* Hg0.1875Zn0.8125S0.125Te0.875/AlAs0.125Sb0.875 on GaSb(110): ML-HSE06 + SOC (remark: this method failed a lab check) hole barrier from the first layer into the second -0.3 eV
* CrSb₂O₆ in P3̄, trigonal: ML-r2SCAN+U shear modulus 86 GPa
* CuBaSeF in P4/nmm, tetragonal, Cu-on-Ba antisite: ML-HSE06 (remark: further charges may be stable) transition level above valence band (0/-1) 0.1 eV
* antimony trioxide in P2₁/c, monoclinic, temperature: 300 K: ML-r2SCAN+rVV10 isotopically pure lattice thermal conductivity 2.1 W/(m K)
* Ca3TeO6 in P4/n: ML-r2SCAN hole mass 5 m_e
* interface of SrHfₓTi₁₋ₓO₃ (x = 0.5) with AgTaₓNb₁₋ₓO₃ (x = 0.5), strained to LSAT (001): an ML model of a dielectric-dependent hybrid + SOC (remark: this method failed a lab check) hole barrier from the first layer into the second -1.0 eV
* SbZn₆ in P4/nbm, tetragonal, (201) facet: an ML model of the study of adsorption in HSE06 (starting from r2SCAN's structures) adsorption energy of H2O by HSE06 -0.2 eV
* AuSrBaSb in P4/nmm, tetragonal: ML-HSE06 predicted band gap 0.9 eV